Machine-learning estimates for real and hypothetical materials (not first-principles results).

monoclinic RbSeH (space group P2<sub>1</sub>/m); ML-r²SCAN (remark: without LO-TO splitting); highest optical phonon frequency at Γ 2356 cm^-1
monoclinic Ba(Se<sub>2</sub>)<sub>2</sub> (space group P2<sub>1</sub>/c); ML-r²SCAN (remark: without LO-TO splitting); highest optical phonon frequency at Γ 256 cm^-1
trigonal sodium lutetium tetrafluoride (space group P3); ML-r²SCAN (remark: without LO-TO splitting); highest optical phonon frequency at Γ 471 cm^-1
monoclinic KCa<sub>3</sub>Cd<sub>4</sub>F<sub>18</sub> (space group P2<sub>1</sub>/c); ML-r²SCAN (remark: without LO-TO splitting); highest optical phonon frequency at Γ 477 cm^-1
rhombohedral Bi<sub>6</sub>MnS<sub>10</sub> (space group R-3m); ML-r2SCAN+rVV10 (remark: without LO-TO splitting); highest optical phonon frequency at Γ 284 cm^-1
tetragonal ScIn<sub>4</sub>Ge<sub>8</sub> (space group I4/mmm); ML-r²SCAN (remark: without LO-TO splitting); highest optical phonon frequency at Γ 217 cm^-1
hexagonal lithium potassium sulphate (space group P6<sub>3</sub>); ML-r²SCAN (remark: without LO-TO splitting); highest optical phonon frequency at Γ 1198 cm^-1
Ca2EuGa3ZrSi2O14 (space group C2); ML-HSE (remark: without LO-TO splitting); highest optical phonon frequency at Γ 1017 cm^-1